Properties predicted by machine learning for real and hypothetical materials (not simulated directly)

1. HfAl₁₂Sn₃ [P4/mmm, tetragonal], (114) face: an ML model of the study of adsorption in HSE06+D4 (starting from r2SCAN's structures) adsorption energy of H by HSE06+D4 -0.2 eV
2. amorphous W73Si15Sc12 oxynitride with 81% N: ML-r2SCAN+rVV10 (remark: a learned potential made the glass) Young's modulus 149 GPa
3. Na₂UO₂S₂ [C2/m, monoclinic]: ML-r2SCAN formation energy -2.2 eV per atom
4. Hg₂BeTe₂Se [Cmc2₁, orthorhombic], N_Se defect, at the defect's most favorable μ limit: ML-r2SCAN+rVV10 with HSE06 band edges (remark: further charges may be stable) formation energy with Fermi level in mid gap 2.8 eV
5. film of crystalline Cr₃Be on ZrO₂: ML-r2SCAN (remark: a learned potential made the glass) unrelaxed work of separation 3.4 J/m²
6. film of La₃Ti on SiO₂: ML-r2SCAN (remark: a learned potential made the glass; this method failed a lab check) effective work function 3.1 eV
7. InCr2Se4 [Fd-3m]: ML-r2SCAN formation energy -0.8 eV per atom
8. Ni₄B₃ contact on β-Ga₂O₃(001): ML-r2SCAN with HSE06 band edges (remark: this method failed a lab check) electron barrier 0.6 eV
9. V(110) deposited on anti-CdI2-type Ta₂C(011̄1): ML-r2SCAN+rVV10 (remark: this method failed a lab check) work of separation 4.7 J/m²
10. VRh on Cd2SeTe(110): ML-r2SCAN interface energy 0.8 J/m²
11. InAsP (P content 18.75%)/MgSe heterojunction, (001) orientation, at the in-plane lattice constant of ZnSe₀.₂₅Te₀.₇₅: ML-HSE06 with spin–orbit coupling (remark: this method failed a lab check) hole barrier from the first layer into the second 1.8 eV
12. orthorhombic MgSiN₂(100) on top of cubic Mg₂Sn(110): ML-r2SCAN+rVV10 with HSE06 band edges valence offset (film less substrate) -2.8 eV
13. Si₀.₈₁₂₅Ge₀.₀₆₂₅Sn₀.₁₂₅/InAlP (In content 50%) heterojunction, (110) orientation, at the in-plane lattice constant of Si₀.₇₅Ge₀.₂₅: ML-HSE06 with spin–orbit coupling (remark: this method failed a lab check) electron barrier from the first layer into the second 0.3 eV
14. NaTi₃Al₂Pd [Pmmn, orthorhombic], (001) face: ML-r2SCAN work function 2.5 eV
15. KSnBr₃F₁₂ [Pmc2₁, orthorhombic]: ML-r2SCAN formation energy -1.7 eV per atom
16. P63/mmc AlTi4N3(0001) on Im-3m W(110): ML-r2SCAN+rVV10 (remark: this method failed a lab check) work of separation 5.6 J/m²